# Estimates from a network trained on simulations for possibly hypothetical materials (not calculations)

[ML-r²SCAN] monoclinic CaTiBi₂Pd₅F in No. 8: λ_dip (reflectance) = 510 nm
[ML-r²SCAN] orthorhombic PrCoAl₄ in No. 51: λ_dip (reflectance) = 456 nm
[ML-r²SCAN] YCuZn6 in R-3m: λ_dip (reflectance) = 488 nm
[ML-r²SCAN] rhombohedral BaIrPd₂In₄ in No. 166: λ_dip (reflectance) = 432 nm
[ML-r²SCAN] tetragonal La₄Zn₇Ge₇Pt₁₄Rh₃ in No. 139: λ_dip (reflectance) = 494 nm
[ML-r²SCAN] In4Au15Zn in P4/mmm: λ_dip (reflectance) = 485 nm
[ML-r²SCAN] orthorhombic Ba₂SrCu₄Si₄ in No. 71: λ_dip (reflectance) = 449 nm
[ML-r²SCAN] cubic Hf₂TaN₄ in No. 227: λ_dip (reflectance) = 661 nm
[ML-r²SCAN] monoclinic Co₁₃Ga₉ in No. 12: λ_dip (reflectance) = 458 nm
[ML-r²SCAN] hexagonal HfMoSb in No. 189: λ_dip (reflectance) = 548 nm
[ML-r²SCAN] CaAlSn3 in C2/m: λ_dip (reflectance) = 548 nm
[ML-r²SCAN] La3Ag3Zn8 in Immm: λ_dip (reflectance) = 574 nm
[ML-r²SCAN] orthorhombic Hf₉Zn₃In₄Sn₂Ir₆Pt₃ in No. 35: λ_dip (reflectance) = 572 nm
[ML-r²SCAN] rhombohedral Ti₄Nb₂Al₁₂Zn₁₁Pd₄ in No. 160: λ_dip (reflectance) = 464 nm
[ML-r²SCAN] tetragonal Li₃La₄AgAs₄O₄ in No. 129: λ_dip (reflectance) = 643 nm
[ML-r²SCAN] orthorhombic Ca₆PdAg₅ in No. 65: λ_dip (reflectance) = 551 nm
[ML-r²SCAN] cubic LaScRuMg in No. 216: λ_dip (reflectance) = 595 nm
[ML-r²SCAN] tetragonal Ca₂Ru₃AgAs₄ in No. 115: λ_dip (reflectance) = 451 nm
[ML-r²SCAN+rVV10] La2Y5ScSnTe9 in P63/mmc: λ_dip (reflectance) = 591 nm
[ML-r²SCAN] orthorhombic CaAg₄Pd₅ in No. 47: λ_dip (reflectance) = 487 nm
[ML-r²SCAN] orthorhombic Ca₂AcLaAs₄ in No. 65: λ_dip (reflectance) = 529 nm
[ML-r²SCAN+rVV10] La8BiSbAsSe4S in C2/c: λ_dip (reflectance) = 701 nm
[ML-r²SCAN] Pt7Ag9Ga2 in P3m1: λ_dip (reflectance) = 482 nm
[ML-r²SCAN+rVV10] BaZrSe3 in C2221: λ_dip (reflectance) = 518 nm
[ML-r²SCAN+rVV10] Sr4SnTeO2 in Imma: λ_dip (reflectance) = 497 nm
[ML-r²SCAN] orthorhombic TbNiC₂ in No. 38: λ_dip (reflectance) = 434 nm
[ML-r²SCAN] YZr4Sc8InRu5 in P-31m: λ_dip (reflectance) = 591 nm
[ML-r²SCAN] cubic YZnAl₂ in No. 225: λ_dip (reflectance) = 611 nm
[ML-r²SCAN] monoclinic La₈CuGa₂ in No. 12: λ_dip (reflectance) = 584 nm
[ML-r²SCAN+rVV10] rhombohedral Ca₄GaCr₂ in No. 166: λ_dip (reflectance) = 493 nm
[ML-r²SCAN] tetragonal Ti₄RhP in No. 124: λ_dip (reflectance) = 440 nm
[ML-r²SCAN] MgZnSn in F-43m: λ_dip (reflectance) = 559 nm